ML estimates for known or invented materials (not simulated directly):

1. hafnium yttrium aluminum oxynitride glass (Hf₀.₄Y₀.₃₂Al₀.₂₈O₁.₁₉₅N₀.₃₃₇): ML-r²SCAN (remark: a learned potential made the glass) ε(0) 17.8
2. Si–O–H glass (62 at.% Si, 17 at.% O and 21 at.% H, 2.196 g/cc): ML-r²SCAN (remark: a learned potential made the glass) ε(0) 10.8
3. As–Sb–Se glass (38 at.% As, 5 at.% Sb and 57 at.% Se): ML-r²SCAN (remark: a learned potential made the glass) ε(0) 12.7
4. amorphous Sn61Zn20Pb15Bi4 oxide: ML-r²SCAN (remark: a learned potential made the glass) ε(0) 16.3
5. Ti₀.₇K₀.₂₁Hf₀.₀₉Ox glass: ML-r²SCAN (remark: a learned potential made the glass) ε(0) 22.1
6. amorphous Ge23Sn8Se39As30: ML-r²SCAN (remark: a learned potential made the glass) ε(0) 17.5
7. boron silicon oxynitride glass (B₀.₆₆Si₀.₃₄O₀.₉₇₉N₀.₄₆₁): ML-r²SCAN (remark: a learned potential made the glass) ε(0) 4.25
8. Ge–Te–Se glass (46 at.% Ge, 30 at.% Te and 24 at.% Se): ML-r²SCAN (remark: a learned potential made the glass) ε(0) 26.2
9. LaAlOx glass (La:Al = 62:38): ML-r²SCAN (remark: a learned potential made the glass) ε(0) 19.5
10. aluminum silicon yttrium oxynitride glass (Al₀.₄₄Si₀.₃₇Y₀.₁₉O₁.₃₃₂N₀.₂₃₅): ML-r²SCAN (remark: a learned potential made the glass) ε(0) 9.2
11. amorphous Si73Mo27 oxynitride with 55% N: ML-r²SCAN (remark: a learned potential made the glass) ε(0) 10.1
12. hafnium lanthanum oxynitride glass (Hf₀.₉₄La₀.₀₆O₁.₄₅₇N₀.₃₄₂): ML-r²SCAN (remark: a learned potential made the glass) ε(0) 21.9
13. amorphous Zn71Ga21Ge8 oxide: ML-r²SCAN (remark: a learned potential made the glass) ε(0) 11.9
14. B₀.₆₃Li₀.₂₇Si₀.₁Ox glass: ML-r²SCAN (remark: a learned potential made the glass) ε(0) 4.91
15. In–Si–S glass (12 at.% In, 67 at.% Si and 21 at.% S): ML-r²SCAN (remark: a learned potential made the glass) ε(0) 15.6
16. Ge–As–Se glass (13 at.% Ge, 26 at.% As and 61 at.% Se): ML-r²SCAN (remark: a learned potential made the glass) ε(0) 9.5